formula	symmetry	theory	mean electron mass [m_e]
Co2ZnO4	I41/amd	ML-DFT-r2SCAN	0.95
LiCdAl3Si3O12	P-3	ML-DFT-r2SCAN	0.54
CuMnPO4	Cmcm	ML-r2SCAN+U	0.71
Mn3Te2IrPb3O18	P21	ML-r2SCAN+U+rVV10	4.1
Ca2BaO3	P-3m1	ML-r2SCAN+U	0.59
PdAuF6	P-1	ML-DFT-r2SCAN	3.8
LaGdSe2I2	P4mm	ML-r2SCAN+rVV10	3.0
CsNaZrSe3	C2/c	ML-r2SCAN+rVV10	1.19